ML-r2SCAN and r2SCAN+rVV10 gives Ag3Au2GaSe6 (space group C2, no. 5) a static εr of 13.8.
ML-r2SCAN predicts that Mg(OH)2·H2O (space group P31c, no. 159) has a static εr of 4.80.
ML-r2SCAN+U+rVV10 and HSE06 predicts that rubidium cadmium bromide (RbCdBr3) (space group P6_3/mmc, no. 194) has a static εr of 9.4.
ML-r2SCAN predicts that RaCl2·H2O (space group Pnma, no. 62) has a static εr of 8.5.
ML-r2SCAN and HSE06 predicts that LaY2N3 (space group P6_1, no. 169) has a static εr of 23.0.
ML-r2SCANh predicts that ZnZrSb2O6 (space group P-3m1, no. 164) has a static εr of 14.9.
ML-r2SCAN+U and PBEsol+U gives Ca3Fe5P16O51 (space group P2_1/c, no. 14) a static εr of 8.1.
ML-r2SCAN gives Ti3Hf7O20 (space group Cmmm, no. 65) a static εr of 37.3.
ML-r2SCAN+rVV10 predicts that Na4PbSi2S6 (space group C2) has a static εr of 13.6.
ML-r2SCAN and r2SCAN+rVV10 predicts that W18TcS35 (space group P3m1, no. 156) has a static εr of 11.1.
ML-r2SCAN gives CdIn4Cu4Bi2Te4S6 (space group C2/m, no. 12) a static εr of 31.7.
ML-HSE06 predicts that MgWN2 (space group P6_3/mmc, no. 194) has a static εr of 14.1.
ML-r2SCANh gives PbGa2O4 (space group Ama2) a static εr of 17.4.
ML-r2SCAN predicts that SrYCuO3 (space group Cmcm) has a static εr of 12.7.
ML-r2SCAN+U and HSE06 predicts that Ta8GaFe7O32 (space group Cmmm, no. 65) has a static εr of 40.5.
ML-r2SCAN and r2SCAN+rVV10 gives CrBi2Sb6Mo7S28 (space group P1, no. 1) a static εr of 21.9.
ML-r2SCAN+U and HSE06 predicts that NaMoSiO5 (space group C2/c) has a static εr of 24.6.
ML-r2SCAN+U and HSE06 predicts that GdMgYSnO6 (space group Pc, no. 7) has a static εr of 17.8.
ML-r2SCAN and r2SCAN+rVV10 predicts that LuScO2I2 (space group C2/m, no. 12) has a static εr of 11.1.
ML-r2SCANh predicts that MgCdSe2 (space group P-4m2) has a static εr of 7.8.
ML-r2SCAN predicts that ScNb3(PO4)6 (space group R3, no. 146) has a static εr of 10.8.
ML-r2SCAN predicts that Ga2PN (space group Cm, no. 8) has a static εr of 11.5.
ML-r2SCANh gives Ca7PtSn8O24 (space group P4mm, no. 99) a static εr of 16.6.
ML-r2SCAN and r2SCAN+rVV10 predicts that Mg2SnGe10P16 (space group C2/c, no. 15) has a static εr of 13.0.